Estimated by a model fitted to DFT

crystal  space group  system  method  remark  result
diamond cubic Si  Fd-3m  complex of an arsenic atom occupying a silicon site and a Pd_Si substitution  surrogate HSE06  -  binding energy of the +1 complex 0.46 eV
alpha-quartz SiO2  P3221  one I atom in place of a host O atom directly beside the Ca_Si substitutional defect  estimated HSE06  -  energy released by the reaction Ca_Si(0) + I_O(+1) → Ca_Si–I_O(+1) 4.12 eV
4H-SiC  -  one Ti atom in place of a host Si atom with C at an interstitial site as its nearest neighbour  ML-predicted HSE06  -  fixed-charge binding energy for Ti_Si(0) + C_i(-2) → Ti_Si–C_i(-2) 1.52 eV
beta-Ga2O3  C2/m  one Co atom in an interstitial position adjacent to a single Fe atom replacing Ga  surrogate HSE06  -  binding energy of the neutral pair 1.14 eV
monoclinic HfO2  P21/c  1NN complex of Mn at a site normally held by Hf with substitutional Mn on the Hf site  ML-estimated HSE06  shallow levels aren't counted  CBM-referenced depth of ε(-3/-4) 2.29 eV
rutile TiO2  -  diffusing Fe interstitials in the +1 charge state  surrogate HSE06  -  rate-limiting migration barrier 0.55 eV
bulk 2H-MoS2  -  Sc occupying one Mo site and substitutional Y on the Mo site side by side  ML-estimated HSE06  shallow levels aren't counted  transition level for -2/-3 relative to the VBM 1.07 eV
2H-WSe2  P63/mmc  Mo_W substitutional defect and the Hf-on-W substitution side by side  surrogate HSE06  shallow levels aren't counted  transition level above valence band (-1/-2) 0.61 eV
HfZrO4  Pc  silicon migration by the interstitial mechanism, ordered ferroelectric, charge +2  ML-predicted HSE06  -  diffusion barrier 1.72 eV
ZrO2  P21/c  interstitial Bi diffusion, monoclinic, charge +5  ML-estimated r2SCAN  -  kinetic barrier to long-range diffusion 2.29 eV
wurtzite GaN  -  Mo-on-Ga substitution paired with the Ga monovacancy at nearest-neighbour distance  surrogate HSE06  -  energy gain upon Mo_Ga(+2) + v_Ga(-1) → Mo_Ga–v_Ga(+1) 2.41 eV
α-BeO  -  first-neighbour pair formed by Ga on the O sublattice and the F_i defect  ML-HSE06  shallow levels aren't counted  transition level for -2/-3 relative to the VBM 7.31 eV
C  Fd-3m  complex of Ag occupying one C site and substitutional Be on the C site at nearest-neighbour separation  ML-predicted HSE06  -  energy gain upon Ag_C(-1) + Be_C(-1) → Ag_C–Be_C(-2) 4.1 eV
alpha-Al2O3  -  nearest-neighbor pair of Fe replacing an Al atom and a C atom occupying an Al site  estimated HSE06  shallow levels aren't counted  E(-2/-4) − E_VBM 6.31 eV
wurtzite AlN  -  V_Al vacancy beside a Sn_Al substitution  ML-estimated HSE06  -  complex binding energy with E_F at the valence band's top -0.43 eV
InGaZnO4  P2/m  interstitial Ar atom, q = 0, ordered crystalline  ML-r2SCAN  -  diffusion barrier 1.02 eV